Cs2Si2Sn4PbS10 (space group P21/c); ML-r²SCAN+rVV10 and HSE06; ε_inf 6.10
ZnFe2O4 (space group Fd-3m); ML-r2SCAN meta-GGA; ε_inf 5.52
YTl3Mo2O7F6 (space group P2/c); ML-HSE06 hybrid DFT; ε_inf 3.48
BaAg(SO4)2 (space group No. 2); ML-HSE06 hybrid DFT; ε_inf 3.26
zirconium molybdate (space group No. 18); ML-HSE06 hybrid DFT; ε_inf 3.67
Y2O2(CO3) (space group Cmcm); ML-r2SCAN meta-GGA; ε_inf 3.47
indium oxyiodide (space group No. 88); ML-HSE06 hybrid DFT; ε_inf 4.46
SrCaFSb (space group F-43m); ML-r²SCAN and r²SCAN+rVV10; ε_inf 7.00
Mg6Sn2Si (space group No. 71); ML-r2SCAN meta-GGA; r2SCAN-calculated ε_inf 14.5
V3As2O9 (space group No. 4); ML-HSE06 hybrid DFT; ε_inf 3.98
BaCaZn4As4 (space group R-3m); ML-HSE06 hybrid DFT; ε_inf 10.8
Hf2V5SO15 (space group No. 9); ML-r²SCAN+U; ε_inf 4.54
Li2Ba8Mn2WTe3O24 (space group R3m); ML-HSE06, on the structure from r²SCAN+U; HSE06 electronic dielectric constant 3.92
YTi2Bi12PF52 (space group No. 147); ML-r2SCAN meta-GGA; r2SCAN-calculated ε_inf 2.94
Ho3RhO6 (space group No. 148); ML-r2SCAN meta-GGA; r2SCAN-calculated ε_inf 4.64
LaPaAl7Te6O28 (space group No. 15); ML-r2SCAN meta-GGA; ε_inf 4.57
CaLaNiTaO6 (space group Pc); ML-HSE06, on the structure from r²SCAN+U; ε_inf 4.31
erbium cobaltite perovskite; ML-HSE06 hybrid DFT; ε_inf 5.56
Rb8Tl6Zn3In5Po3Au (space group P-1); ML-r2SCAN meta-GGA; r2SCAN-calculated ε_inf 11.0
LaAcAl2O6 (space group No. 225); ML-HSE06 hybrid DFT; ε_inf 4.11
Ba3Y2O5Br2 (space group I4/mmm); ML-HSE06 hybrid DFT; ε_inf 3.59
Cs2TcCl5F (space group No. 107); ML-HSE06 hybrid DFT; ε_inf 2.90
bromine (space group No. 152); ML-r2SCAN meta-GGA; r2SCAN-calculated ε_inf 5.35
TlAsO4 (space group Cmcm); ML-r2SCAN meta-GGA; r2SCAN-calculated ε_inf 4.13